According to ML-r2SCAN with HSE06's shift, a-Bi0.12Ge0.19S0.69 (remark: a learned potential made the glass; this method failed a lab check) has a predicted optical band gap E_g from the Tauc plot of 2.17 eV. According to ML-r2SCAN with HSE06's shift, a-Ta0.67W0.21Pb0.12O2.425 (remark: a learned potential made the glass; this method failed a lab check) has a predicted optical band gap E_g from the Tauc plot of 4.19 eV. According to ML-r2SCAN with HSE06's shift, amorphous Nb58Zr19La13Mg10 oxynitride with 41% N (remark: a learned potential made the glass; this method failed a lab check) has a predicted optical band gap E_g from the Tauc plot of 3.13 eV. According to ML-r2SCAN with HSE06's shift, amorphous Ta65Si35 oxide (remark: a learned potential made the glass; this method failed a lab check) has a predicted optical band gap E_g from the Tauc plot of 4.93 eV. At the ML-r2SCAN with HSE06's shift level, a-As0.19Te0.32Se0.49 (remark: a learned potential made the glass; this method failed a lab check) shows a predicted optical band gap E_g from the Tauc plot of 0.96 eV. At the ML-r2SCAN with HSE06's shift level, a-Si0.49Te0.35Se0.16 (remark: a learned potential made the glass; this method failed a lab check) shows a predicted optical band gap E_g from the Tauc plot of 1.37 eV. According to ML-r2SCAN with HSE06's shift, amorphous In8Ge11Te81 (remark: a learned potential made the glass; this method failed a lab check) has a predicted optical band gap E_g from the Tauc plot of 0.60 eV. At the ML-r2SCAN with HSE06's shift level, amorphous Sn37Ga20P10Se33 (remark: a learned potential made the glass; this method failed a lab check) shows a predicted optical band gap E_g from the Tauc plot of 0.48 eV.